# Predictions of a model fitted to DFT for known or invented materials

ML-r²SCAN with HSE06's shift run on a-Zr–Ta–Si–O (28.3 at.% Zr, 2.6 at.% Ta, 2 at.% Si and 67.1 at.% O) (remark: a learned potential made the glass; this method failed a lab check) finished: predicted Tauc-plot optical bandgap = 5.03 eV
ML-r²SCAN+rVV10 run on ordered CsBr0.25Cl0.75 (Cmmm, no. 65), neutral chlorine-site vacancy, Cl-rich chemical potentials finished: E_form = 4.86 eV
ML-RPBE run on Fe1 Pd5 (Cmmm, no. 65), (221) surface plane finished: hydrogen adsorption energy calculated with the RPBE functional = -0.36 eV
ML-HSE06 + spin-orbit coupling run on Hg0.625Mg0.375S0.8125Se0.1875/CdSe on GaSb(001) (remark: this method failed a lab check) finished: VBM of the first layer relative to the second layer = -0.07 eV
ML-r²SCAN+rVV10 run on amorphous Ti41Sc30Hf29 oxide (remark: a learned potential made the glass) finished: mass per unit volume = 5.68 g/cc
ML-DFT-r2SCAN run on TaAl3 on BeTe(001) finished: interfacial energy = 1.29 J/m2
an ML model of a dielectric-dependent hybrid + spin-orbit coupling run on β-AlInxGa1−xO3 (x = 0.25)/β-(AlxGa1−x)2O3 (x = 0.75) heterojunction, (010) orientation, at the in-plane lattice constant of β-Ga2O3 (remark: this method failed a lab check) finished: VBM of the first layer relative to the second layer = 0.05 eV
ML-r²SCAN+rVV10 run on a-Nb–Y–Si–O (17.5 at.% Nb, 11.7 at.% Y, 3.2 at.% Si and 67.6 at.% O) (remark: a learned potential made the glass) finished: mass per unit volume = 4.72 g/cc
ML-DFT-r2SCAN run on Au1 Ca2 In3 La1 Pd2 (Amm2, no. 38) finished: ΔEf = -0.79 eV atom⁻¹
ML-DFT-HSE06 run on Cr4 Cu1 In1 S8 (F-43m, no. 216) finished: optical dielectric constant = 8.1
ML-r²SCAN+rVV10 run on bilayer CrO2F2 (remark: this method failed a lab check) finished: work of separation W_sep = 0.248 J/m2
ML-DFT-r2SCAN run on Al1 As4 O12 Rb1 (P2_1, no. 4) finished: effective mass (holes) = 10.3 m_0